Estimates for ideal, clean interfaces

Q: What does estimated r²SCAN+rVV10 give for Pm-3m Mg3NF3(100) on Fm-3m LiCl(100)?
A: The work of separation is 0.41 J/m².

Q: What does estimated r²SCAN+rVV10 give for a cubic Lu$_{2}$O$_{3}$(100)/cubic SrO(100) junction?
A: The work of separation is 1.2 J/m².

Q: What does estimated r²SCAN+rVV10 give for an orthorhombic Nb$_{2}$B$_{3}$(010)/trigonal Li$_{2}$ZrF$_{6}$(10$\bar{1}$1) junction (remark: this method failed a lab check: work of separation)?
A: The work of separation is 0.45 J/m².

Task: estimate the estimated r²SCAN+rVV10 result for a cubic ScSe(100)/monoclinic Li$_{3}$TaO$_{4}$(001) junction (remark: this method failed a lab check: work of separation).
Answer: work of separation 0.77 J/m²

Q: What does estimated r²SCAN+rVV10 give for a tetragonal Ba$_{2}$Nb$_{5}$O$_{9}$(001)/orthorhombic SiSe$_{2}$(110) junction (remark: this method failed a lab check: work of separation)?
A: The work of separation is 0.68 J/m².

Q: What does estimated r²SCAN+rVV10 give for an orthorhombic CaAg(111)/hexagonal Cd(10$\bar{1}$1) junction?
A: The work of separation is 1.63 J/m².

Task: estimate the estimated r²SCAN+rVV10 result for the Zr(0001)/berlinite-structured GaPO$_{4}$(01$\bar{1}$2) interface (remark: this method failed a lab check: a work of adhesion's change between two substrates).
Answer: work of separation 2.51 J/m²

Q: What does estimated r²SCAN+rVV10 give for a hexagonal Hf$_{5}$Si$_{3}$(10$\bar{1}$1)/hexagonal Sc$_{5}$Ge$_{3}$(10$\bar{1}$0) junction?
A: The work of separation is 2.92 J/m².

Q: What does estimated r²SCAN+rVV10 give for the Li(110)/rock salt-structured TaC(001) interface (remark: this method has passed no lab check, and failed one on pairs that react)?
A: The work of separation is 1.79 J/m².

Q: What does estimated r²SCAN+rVV10 give for I-42m Cu2CdGeTe4(001) on I-42d CdSiAs2(101)?
A: The work of separation is 0.56 J/m².

Task: estimate the estimated r²SCAN+rVV10 result for a bcc Ta(100)/tetragonal InGaSb$_{2}$(001) [zincblende (100)] junction (remark: this method failed a lab check: work of separation).
Answer: work of separation 2.76 J/m²

Task: estimate the estimated r²SCAN+rVV10 result for a cubic Ir(110)/tetragonal Zr$_{5}$Te$_{4}$(110) junction.
Answer: work of separation 3.06 J/m²

Task: estimate the estimated r²SCAN+rVV10 result for a cubic PbTiO$_{3}$(110)/orthorhombic MoO$_{3}$(100) junction.
Answer: work of separation 0.53 J/m²

Task: estimate the estimated r²SCAN+rVV10 result for Ce(111) on LiAlO2(100) (γ-LiAlO2 structure) (remark: this method failed a lab check: a work of adhesion's change between two substrates).
Answer: work of separation 0.63 J/m²

Q: What does estimated r²SCAN+rVV10 give for a cubic Ge(100)/orthorhombic SrHfO$_{3}$(101) junction?
A: The work of separation is 1.18 J/m².

Task: estimate the estimated r²SCAN+rVV10 result for a cubic Sc$_{3}$InN(100)/rock-salt TbTe(100) junction.
Answer: work of separation 1.78 J/m²

Task: estimate the estimated r²SCAN+rVV10 result for a tetragonal TiAl(101)/rock-salt ErAs(100) junction.
Answer: work of separation 1.9 J/m²

Task: estimate the estimated r²SCAN+rVV10 result for a fcc Ac(100)/cubic TbHg(100) junction.
Answer: work of separation 2.05 J/m²

Task: estimate the estimated r²SCAN+rVV10 result for a tetragonal PaAs$_{2}$(001)/trigonal CaMg$_{2}$Sb$_{2}$(0001) junction (remark: this method failed a lab check: work of separation).
Answer: work of separation 0.83 J/m²

Task: estimate the estimated r²SCAN+rVV10 result for a hexagonal YCuO$_{2}$(11$\bar{2}$2)/cubic PbS(100) junction.
Answer: work of separation 0.84 J/m²

Q: What does estimated r²SCAN+rVV10 give for a hexagonal Ta$_{4}$AlC$_{3}$(0001)/tetragonal WSi$_{2}$(001) junction?
A: The work of separation is 4.52 J/m².

Q: What does estimated r²SCAN+rVV10 give for Ag(111) on V-ended VB2(0001) (aluminium diboride structure) (remark: this method has passed no lab check, and failed one on pairs that react)?
A: The work of separation is 3.26 J/m².

Q: What does estimated r²SCAN+rVV10 give for an orthorhombic Cr$_{3}$C$_{2}$(101)/tetragonal KrF$_{2}$(112) junction (remark: this method failed a lab check: work of separation)?
A: The work of separation is 3.98 J/m².

Task: estimate the estimated r²SCAN+rVV10 result for Cmcm FeAl6(001) on Fm-3m CrN(100) (remark: this method failed a lab check: work of separation).
Answer: work of separation 1.62 J/m²

Q: What does estimated r²SCAN+rVV10 give for Im-3m Li(111) on R-3c Al2O3(0001) (remark: this method failed a lab check: work of separation)?
A: The work of separation is 2.43 J/m².

Task: estimate the estimated r²SCAN+rVV10 result for Pnma YScO3(100) on R3m MoS2(0001).
Answer: work of separation 0.45 J/m²

Task: estimate the estimated r²SCAN+rVV10 result for a MAX-phase Zr$_{2}$InN(0001)/spinel ZnCr$_{2}$O$_{4}$(110) junction (remark: this method failed a lab check: work of separation).
Answer: work of separation 3.45 J/m²

Task: estimate the estimated r²SCAN+rVV10 result for a tetragonal BaZrN$_{2}$(001)/tetragonal ZnF$_{2}$(100) junction.
Answer: work of separation 0.76 J/m²

Q: What does estimated r²SCAN+rVV10 give for I41md TaAs(001) on Fm-3m LaSe(100)?
A: The work of separation is 2.11 J/m².

Task: estimate the estimated r²SCAN+rVV10 result for a cubic TiW(110) [bcc (110)]/cubic AlP(110) junction (remark: this method failed a lab check: work of separation).
Answer: work of separation 2.7 J/m²

Task: estimate the estimated r²SCAN+rVV10 result for a bcc Na(100)/C15 ScNi$_{2}$(100) junction.
Answer: work of separation 1.27 J/m²

Task: estimate the estimated r²SCAN+rVV10 result for RbLaS2(0001) with a body-centered cubic W(111) overlayer (remark: this method failed a lab check: work of separation).
Answer: work of separation 0.31 J/m²